Approximate values from a learned model for known or invented materials (not simulated directly):

Li in Rh at 600 K | ML-r2SCAN meta-GGA | segregation free energy at grain boundaries (ΔF_seg): -0.3 eV
F-doped Mo at 800 K | ML-r2SCAN meta-GGA | segregation free energy at grain boundaries (ΔF_seg): -2.6 eV
Sc in Cu at 900 K | ML-r2SCAN meta-GGA | segregation free energy at grain boundaries (ΔF_seg): -0.8 eV
P-doped Pd at 550 K | ML-r2SCAN meta-GGA | segregation free energy at grain boundaries (ΔF_seg): -1.3 eV
Ba-doped Ir at 550 K | ML-r2SCAN meta-GGA | segregation free energy at grain boundaries (ΔF_seg): -2.7 eV
Zr-doped Pt at 750 K | ML-r2SCAN meta-GGA | segregation free energy at grain boundaries (ΔF_seg): -0.2 eV
Zr-doped Al at 500 K | ML-r2SCAN meta-GGA | segregation free energy at grain boundaries (ΔF_seg): -0.5 eV
Te in Rh at 700 K | ML-r2SCAN meta-GGA | segregation free energy at grain boundaries (ΔF_seg): -0.9 eV